About these data: all values are estimated by a machine-learned model of the named method and are neither calculated nor measured. Some random noise has been added.

At the ML-HSE level, the pairing energy (neutral defects, > 0 is attractive) for the Pt-W pair (Pt_{Si}–W_{Ge}) in zinc blende GeSi (ordered alloy) is about 0.69 eV.
With ML-HSE, the Eb (neutral pair from neutral constituents, positive = bound) for Co_{Si}–Fe_{i} in diamond cubic silicon is 1.8 eV.
The ML-HSE data give the binding energy (positive means attraction) for neutral pair from neutral constituents for the Li–Ba complex (Li_Ge–Ba_Si) in zinc-blende Si₀.₅Ge₀.₅ (chemically ordered alloy) as about 3.00 eV.
For the total binding energy (energy released on assembling the neutral cluster from isolated neutral defects) for a monovacancy with three N and one Ga substituted in its first shell in diamond-cubic Ge (Fd-3m), the ML-HSE value is 5.6 eV.
Going by ML-HSE, the binding energy of the added interstitial for interstitial Zr trapped by a vacancy with three P on neighbouring lattice sites in diamond-cubic germanium (#227) (remark: all defects neutral) should be 3.33 eV.
ML-HSE | the Mg_Ge-Al_i complex in Ge | binding energy (positive if they attract) (between neutral defects) | 2.40 eV
Applied to Co on Ge's site next to Li on Si's site in zinc-blende SiGe (F-43m, an ordered alloy), ML-HSE gives the binding energy for neutral defects (positive means attraction) as 1.2 eV.
The ML-HSE interstitial trapping energy for the defect in diamond cubic Si (Fd-3m) made by adding the Co_i defect to the Sb3V cluster (remark: all defects neutral) is 2.28 eV.
For reference, the ML-HSE E_b for neutral pair from neutral constituents (> 0 is attractive) for interstitial Fe next to interstitial vanadium in zinc-blende SiGe (F-43m, an ordered alloy) is 1.43 eV.
System: one Zn atom in an interstitial position added to a vacancy with four Se on neighbouring lattice sites in elemental silicon-I; functional: ML-HSE; sequential binding energy (energy with which the preformed neutral cluster holds one further neutral interstitial): 0.94 eV.
If ML-HSE is used for a complex of Zn on the Ge site and an interstitial Al atom in zinc-blende SiGe (ordered arrangement of the alloy atoms), the resulting binding energy (positive if they attract) (between neutral defects) is 2.1 eV.
Estimated interstitial trapping energy (energy before capture minus energy after, neutral charge states throughout) for a single N interstitial attached to the vacancy-centred Sn2V cluster in diamond cubic Si (Fd-3m) (ML-HSE): 3.7 eV.
